None of the values below was calculated or measured; each is a machine-learned estimate of what the named method would yield. Some random noise has been added.

Density functional theory with ML-HSE06 puts the association energy (neutral defects, > 0 is attractive) for Ru on Zn's site next to interstitial Pd in zinc-blende ZnS (F-43m) at about 1.1 eV.
Property: pairing energy (neutral pair from neutral constituents, positive means attraction); system: a cobalt–oxygen defect pair (Co(Cu)–O(i)) in cuprite (cuprous oxide); ML-HSE06 value: 1.9 eV.
ML-HSE06 predicts the pair binding energy (energy of the isolated neutral defects minus that of the neutral pair) for the N-on-Se substitution and a single Mg atom replacing W on neighbouring sites in 1L-WSe2 to be 0.8 eV.
What does ML-HSE06 give for the binding energy Eb (energy released on pairing) for neutral defects of the complex formed by a Pd interstitial and Li replacing Ga in wurtzite GaN (P63mc, No. 186)? 4.8 eV.
Method: ML-HSE06; property: binding energy of the complex for neutral pair from neutral constituents (energy cost of separating the pair); structure: the vacancy-Cr pair (v_Te–Cr_Cd) in CdTe; value: -0.46 eV.
